ML estimates for real and hypothetical materials

With ML-r²SCAN+rVV10, we obtain for PtSeIBr in P2_1/m, no. 11 a predicted band gap including spin-orbit coupling of 0.5 eV.